triclinic InAsS4 (P-1, No. 2) was studied in ML-HSE06 hybrid DFT, where its predicted band gap equals 2.48 eV.